tetragonal ZnIr5 [P4/mmm] / ML-DFT (r2SCAN) / spectral width of the hyperbolic regime 0.000 eV
trigonal LiZnAlF6 [P321] / ML-DFT (r2SCAN) / elastic constant C44 50.9 GPa
Ca3Cu4Sn4 [Immm] / ML-DFT (r2SCAN) / optical dielectric constant (imaginary part, 633 nm) 12.6
triclinic RbSr2Br5 [P-1] / ML-hybrid DFT (HSE06) / electronic polarizability α_e 26.4 Å³ per formula unit
monoclinic AgYSSe [Cc] / ML-r²SCAN+rVV10 and r²SCAN / polaron-renormalized electron effective mass 0.52 mₑ
trigonal BeF2(10-11)/monoclinic Pb2O3(10-1) heterointerface / ML-r²SCAN+rVV10 with HSE06 band edges / E_c(BeF2) - E_c(Pb2O3) 4.62 eV
monoclinic PbTi2O6 [C2/m], nitrogen substituting for oxygen / ML-r²SCAN with HSE06 band edges (remark: further charges may be stable) / donor ionization energy (0/+1) 0.64 eV
hexagonal CrNb2Zn [P-62m] / ML-DFT (r2SCAN) / electron spin polarisation at ε_F -7 %
triclinic CdAl4As4S [P1] / ML-DFT (r2SCAN) / widest phononic band gap 43 cm^-1
NiZr2O5 [P-1] / ML-r²SCAN+U / magnetization 0.003 T
hexagonal RbAg5Ga9 [P63/mmc] / ML-DFT (r2SCAN) / ρλ 20.6 ×10⁻¹⁶ Ω m²
monoclinic Bi2CaF8 [C2/m] / ML-DFT (r2SCAN) / effective LO phonon energy ħω_LO 47.9 meV